compound & functional & remark & ideal work of separation [J m-2] \\
\hline
AlGa$_3$N$_4$(010) [wurtzite (11-20)] on top of HfB$_2$(10-11) & ML-r²SCAN+rVV10 & this method failed a lab check & 2.52 \\